Machine-learning estimates, not calculations

Calculations on Ac2O3(0001) [P-3m1]/Mg3Sb2(0001) [P-3m1] with estimated r2SCAN+rVV10 yield a work of separation of 1.11 J/m^2.
With estimated r2SCAN+rVV10, we obtain for Pm-3m BaNbO3(111) on P-6m2 WC(10-11) a work of separation of 2.94 J/m^2.
With estimated r2SCAN+rVV10, we obtain for Fm-3m CoSi2(110) on Pm-3m TlCl(100) (remark: this method failed a lab check: work of separation) a work of separation of 0.57 J/m^2.
Calculations on VH2(110) [Fm-3m]/Ti2AlN(0001) [P6_3/mmc] with estimated r2SCAN+rVV10 yield a work of separation of 3.92 J/m^2.
With estimated r2SCAN+rVV10, we obtain for Pt2Si(112) [I4/mmm]/Ti3Se4(10-10) [P6_3/m] a work of separation of 1.75 J/m^2.
With estimated r2SCAN+rVV10, we obtain for CoAl(110) in contact with TiAl-ended antiperovskite-type Ti3AlN(111) (remark: this method has passed no lab check, and failed one on pairs that react) a work of separation of 4.22 J/m^2.
With estimated r2SCAN+rVV10, we obtain for Cmcm TaB(010) on I-42d CuAlS2(110) (remark: this method failed a lab check: work of separation) a work of separation of 2.47 J/m^2.
Calculations on Sc2C(0001) [P-3m1]/Co2AlSi2(0001) [P-3m1] with estimated r2SCAN+rVV10 yield a work of separation of 3.43 J/m^2.